Surrogate-model predictions

compound & symmetry & case & theory & remark & result \\
\hline
diamond cubic Si & Fd-3m & 1NN complex of F at a site normally held by Si with the Co interstitial & surrogate HSE06 & - & binding energy (positive if they attract) (Fermi level at the conduction band's bottom) 1.74 eV \\
rutile TiO2 & - & P_O-Te_O complex & surrogate HSE06 & shallow levels aren't counted & transition level above valence band (+7/+5) 1.33 eV \\
β-Si3N4 & - & nearest-neighbour pair of Nb occupying one Si site and O on the N sublattice & estimated HSE06 & - & binding energy for E_F pinned at the conduction band's bottom 0.75 eV \\
polar orthorhombic HfO2 & Pca21 & single Hf vacancy adjacent to substitutional Y on the Hf site & ML-estimated HSE06 & shallow levels aren't counted & charge transition level (-1/-2) below the conduction band minimum 4.19 eV \\
YOF & R-3m & Ta atom at an interstitial site carrying total charge 0, rhombohedral & ML-HSE06 & - & energy barrier for diffusion (excluding formation) 1.68 eV \\
rhombohedral LaAlO3 & R-3c & complex of Mo on the La site and a missing La atom & ML-estimated HSE06 & - & binding energy evaluated at the valence band's top 0.05 eV \\
rock-salt TaC & - & vacancy-mediated Au_C (V_C partner) & ML-r2SCAN & - & migration barrier 3.83 eV \\
beta-Ga2O3 & - & single O interstitial directly beside one Na atom in place of a host Ga atom & ML-predicted HSE06 & shallow levels aren't counted & thermodynamic charge transition level (-2/-4) from the valence band 3.91 eV \\
zinc-blende GaP & F-43m & Zr on the Ga site next to an extra, interstitial Ga atom & ML-predicted HSE06 & - & binding energy for Zr_Ga(0) + Ga_i(+1) → Zr_Ga–Ga_i(+1) 0.73 eV \\
hexagonal La2O3 & P-3m1 & nearest-neighbour pair of In at a site normally held by La and Sc on the La sublattice & ML-estimated HSE06 & - & complex binding energy for total charge -2 0.22 eV \\
wurtzite GaN & - & Be_i interstitial beside a Si_N substitution & ML-predicted HSE06 & - & binding energy (positive if they attract) (Fermi level at the conduction band's bottom) 1.49 eV \\
diamond & - & interstitial Zn with charge 0 & ML-estimated HSE06 & - & migration enthalpy 2.59 eV \\
sinoite (Si2N2O) & - & P on Si's site next to W on Si's site & surrogate HSE06 & - & binding energy (positive if they attract) (Fermi level at mid-gap) 0.39 eV \\
4H-SiC & P63mc & F atom occupying a C site paired with Ge substituting for C & ML-estimated HSE06 & - & binding energy of the +1 complex 1.03 eV \\
wurtzite AlN & P63mc & complex of substitutional Nb on the Al sublattice and S replacing a N atom & ML-predicted HSE06 & - & pair binding energy for a Fermi level at mid-gap -0.56 eV \\
theta-Al2O3 & - & Si on Al's site next to interstitial Cr & ML-HSE06 & shallow levels aren't counted & depth of the +3/+2 level below the CBM 4.53 eV \\
zinc-blende GaAs & - & substitutional fluorine on the arsenic sublattice paired with silicon replacing a gallium atom & ML-HSE06 & - & binding energy (Fermi level at mid-gap) 0.43 eV \\
bixbyite In2O3 & Ia-3 & interstitial Be next to Ge substituting for In & ML-predicted HSE06 & - & binding energy (positive if they attract) (Ge_In(+1) + Be_i(+2) → Ge_In–Be_i(+3)) -0.37 eV \\
ZrO2 & P21/c & migration of interstitial Pd, monoclinic, charge +1 & surrogate r2SCAN & - & hopping barrier for long-range diffusion 2.71 eV \\
GeO2 & P3121 & interstitial C atom in charge state -2, α-quartz & ML-estimated r2SCAN & - & rate-limiting migration barrier 1.97 eV \\
wurtzite ZnO & P63mc & nearest-neighbour pair of a single C atom replacing O and one C atom in an interstitial position & ML-HSE06 & - & fixed-charge binding energy (q = 0) 2.22 eV \\
BAs & - & Te(i) with charge +2, zinc-blende & estimated HSE06 & - & diffusion barrier 2.28 eV \\
α-SnO & P4/nmm & P-on-O substitution and substitutional K on the Sn site on neighbouring sites & estimated HSE06 & shallow levels aren't counted & thermodynamic -1/-2 level above the valence band 0.58 eV \\
orthorhombic NiSi & - & Ca_Ni-V_Ni pair & ML-r2SCAN & - & diffusion barrier 2.56 eV \\
zinc-blende SiGe & - & nearest-neighbor pair of B substituting for Si and substitutional Ag on the Si sublattice, an ordered alloy & surrogate HSE06 & - & energy gain upon Ag_Si(+1) + B_Si(-1) → Ag_Si–B_Si(0) 0.42 eV \\
Hf0.5Zr0.5O2 in hafnia's polar orthorhombic form, with Hf and Zr in alternate (001) planes & - & complex of an I_O substitution and a copper atom at an interstitial site & surrogate HSE06 & shallow levels aren't counted & ε(0/-1) − E_V 5.06 eV \\
zinc-blende GaSb & - & complex of niobium at a gallium site and a missing antimony atom & ML-predicted HSE06 & - & binding energy (positive if they attract) (Fermi level at mid-gap) 0.59 eV \\
TaN & - & Fe(Ta) diffusing via V(Ta), WC-type & ML-predicted r2SCAN & - & migration enthalpy 2.98 eV \\
wurtzite BeO & - & La on Be's site next to a vacancy of O & surrogate HSE06 & shallow levels aren't counted & transition level above valence band (+3/+2) 3.21 eV \\
bulk 2H-WSe2 & - & Zn_W-V_W complex & ML-estimated HSE06 & - & pair binding energy at total charge -1 1.39 eV \\
bulk 2H-WS2 & - & Nb substituting for W paired with a single Ni interstitial at nearest-neighbour distance & surrogate HSE06 & - & binding energy (positive if they attract) (Nb_W(-1) + Ni_i(+1) → Nb_W–Ni_i(0)) 0.58 eV \\
diamond-cubic Ge & Fd-3m & vanadium (V, which isn't a vacancy) on Ge's site next to a vacancy of Ge & surrogate HSE & - & binding energy (positive if they attract) (vanadium_Ge(+1) + v_Ge(-1) → vanadium_Ge–v_Ge(0)) 1.29 eV \\